At the ML-r2SCAN+rVV10 and r2SCAN level, MgBeSi2As4 [No. 70] shows a C11 of 122 GPa. According to ML-r2SCAN+rVV10, Sn4O3S [No. 65] has a C11 of 87 GPa. At the ML-r²SCAN level, KC2O3Sb2H3 [No. 11] shows a C11 of 37 GPa. According to ML-r²SCAN, HfAgN [No. 63] has a C11 of 292 GPa. According to ML-r²SCAN, Mg2Cr6Ni9GeC [No. 1] has a C11 of 249 GPa. According to ML-r²SCAN, HfTa3Ga2C2 [No. 156] has a C11 of 334 GPa. At the ML-r²SCAN level, KCrS3Cl [P21/c] shows a C11 of 30 GPa. At the ML-r²SCAN level, ThAl10CoGe4 [No. 187] shows a C11 of 151 GPa.